ML estimates for materials that may not exist (not simulated directly).

Calculations on Rb4TeSe (P4/mmm) with ML-r2SCAN+rVV10 (remark: without LO-TO splitting) yield a maximum zone-center phonon frequency (no LO-TO splitting) of 124 cm⁻¹.

With an ML model of a dielectric-dependent hybrid with spin–orbit coupling, we obtain for Ba0.5Pb0.5TiO3/Sr0.5Pb0.5SnO3 on Ca0.5Pb0.5HfO3(001) (remark: this method failed a lab check) a conduction band offset of Sr₀.₅Pb₀.₅SnO₃ with respect to Ba₀.₅Pb₀.₅TiO₃ of 0.40 eV.

Calculations on the Im3̄m Ta(110)/Pbcn CaNb₂O₆(100) interface with ML-r2SCAN+rVV10 (remark: this method failed a lab check) yield a W_sep of 1.45 J/m^2.

With ML-HSE06 with spin–orbit coupling, we obtain for InₓGa₁₋ₓN (x = 0.125)/InₓAl₁₋ₓN (x = 0.125) on a (0001) Al₀.₁₈₇₅Ga₀.₈₁₂₅N substrate (remark: this method failed a lab check) a conduction band offset of In₀.₁₂₅Al₀.₈₇₅N with respect to In₀.₁₂₅Ga₀.₈₇₅N of 1.01 eV.